## YAl2O5 (Fddd)
ML-DFT-r2SCAN results
bulk modulus K: 165 GPa

## single-layer TiS3 supported on NbC(100)
ML-r2SCAN+rVV10 results
unrelaxed interfacial cleavage energy: 0.84 J m⁻²

## hexagonal iridium (P63/mmc), dilute solid solution of zirconium
ML-DFT-r2SCAN results
enthalpy of dissolution of the solute from its elemental form: -2.34 eV

## amorphous As54La46 oxynitride with 39% N
ML-DFT-r2SCAN results
remark: a learned potential made the glass
estimated band gap including tail states: 2.67 eV

## Ta3IrSe8 bilayer
ML-r2SCAN+rVV10 results
remark: this method failed a lab check
work of adhesion: 0.342 J m⁻²

## monoclinic K1 Nb1 S6 (Cc)
ML-DFT-HSE06 results
estimated VBM–CBM gap: 2.58 eV

## triclinic Cd2 Rb3 S3 Se1 Te2 Zn1 (P-1)
ML-r2SCAN+rVV10 results
elastic shear modulus: 9.3 GPa

## orthorhombic In10 Ir1 S10 (Pbam)
ML-r2SCAN+rVV10 results
estimated VBM–CBM gap: 0.00 eV

## GeSn (Sn fraction 0.0625)–SiGe (Ge fraction 0.125) heterointerface grown on GaAs(110)
ML-HSE06 with spin–orbit coupling results
remark: this method failed a lab check
conduction band offset of Si0.875Ge0.125 with respect to Ge0.9375Sn0.0625: -0.29 eV

## P6/mmm YB2(10-10) on Pmc21 AlInN2(010) [wurtzite (10-10)]
ML-r2SCAN+rVV10 results
remark: this method failed a lab check
interfacial work of separation: 3.31 J m⁻²

## V(110) on top of LiF(001)
ML-r2SCAN+rVV10 with HSE06 band edges results
n-type SBH: 5.02 eV

## film of HfRh on AlGaAs2(001)
ML-r2SCAN with HSE06 band edges results
remark: this method failed a lab check
n-type SBH: 0.80 eV

## tetragonal La2 P4 Zn1 (P-4m2), (001) face
ML-DFT-r2SCAN results
WF: 4.81 eV

## Ca3Ge2 (C2/m), (131) surface
ML-DFT-r2SCAN results
WF: 3.13 eV

## monoclinic Co3 F4 O2 (P21)
ML-r2SCAN+U results
effective mass of holes: 16.4 m0

## Pmc21 AlInN2(100) [wurtzite (11-20)] on I4/mcm CsN3(112)
ML-r2SCAN+rVV10 results
remark: this method failed a lab check
interfacial work of separation: 0.78 J m⁻²

## cubic TiC(100) contact on tetragonal AgLaOS(001)
ML-r2SCAN+rVV10 with HSE06 band edges results
remark: this method failed a lab check
n-type SBH: 1.92 eV

## orthorhombic Br1 Ce1 O2 Sr1 (Cmc21)
ML-r2SCAN+U results
elastic shear modulus: 21.3 GPa

## orthorhombic silicon phosphide (Cmc21), substitutional S on the P site
ML-DFT-HSE06 results
remark: further charges may be stable
charge-state transition level (0/-) referenced to the VBM: 1.59 eV

## Ge0.68Ga0.21Ti0.11Ox glass
ML-r2SCAN+rVV10 results
remark: a learned potential made the glass
Young's modulus: 55 GPa

## Si0.6Li0.29Al0.11Ox glass
ML-r2SCAN+rVV10 results
remark: a learned potential made the glass
Young's modulus: 70 GPa

## monoclinic Er2 Li1 Mo4 Na1 O16 (P2/c)
ML-DFT-r2SCAN results
effective mass of holes: 4.7 m0

## amorphous Ti80Mg16Si4 oxide
ML-r2SCAN+rVV10 results
remark: a learned potential made the glass
Young's modulus: 121 GPa

## cubic Mg1 Na1 Sb1 (F-43m), (111) face
ML-RPBE results
O adsorption energy (RPBE): 0.59 eV

## Al2SiO5 (C2/c), (10-1) surface, from the bulk band edges
ML-DFT-HSE06 results
ionization potential: 8.88 eV

## rhombohedral Hf1 Re5 Zr3 (R-3), (0001) face
ML-DFT-r2SCAN results
γ_surf: 2.86 J m⁻²

## Mo (Im-3m), dilute Sc solute
ML-DFT-r2SCAN results
enthalpy of dissolution of the solute from its elemental form: -0.13 eV

## Sr0.5Pb0.5Hf0.75Ge0.25O3–BaTiO3 heterointerface grown on BaSnO3(001)
an ML model of a dielectric-dependent hybrid with spin–orbit coupling results
remark: this method failed a lab check
conduction band offset of BaTiO3 with respect to Sr0.5Pb0.5Hf0.75Ge0.25O3: -1.76 eV

## Ag2CoGeO4 (C2)
ML-r2SCAN+U results
effective mass of holes: 3.03 m0

## rhombohedral Ag3 Au3 Hg1 (R3), (0001) face
ML-DFT-r2SCAN results
γ_surf: 0.76 J m⁻²

## Fm-3m Al(110) on P4/nmm ThOSe(001)
ML-r2SCAN+rVV10 with HSE06 band edges results
remark: this method failed a lab check
n-type SBH: -0.30 eV

## cubic Ag8 Ca19 N7 (Fm-3m)
ML-DFT-r2SCAN results
bulk modulus K: 49.5 GPa